Output of a DFT surrogate for real and hypothetical materials (not first-principles results):

With ML-GGA-PBEsol, we obtain for Mg$_2$AlGa$_3$B$_{12}$ (space group Pmmn) a K$_0$ of 157 GPa.
Calculations on a-B–Si–O–N (34.8 at.% B, 10.4 at.% Si, 18.6 at.% O and 36.2 at.% N) with ML-r²SCAN+rVV10 (remark: a learned potential made the glass) yield an energy of formation of -1.5 eV atom⁻¹.
Calculations on Y$_4$MgBi$_2$Se$_{10}$ (space group P$\bar{1}$) with ML-r²SCAN yield a formation energy from the elements of -1.6 eV atom⁻¹.
With ML-r²SCAN0, we obtain for Ca$_3$As$_2$O$_8$ (space group Cmce) an ε(0) of 11.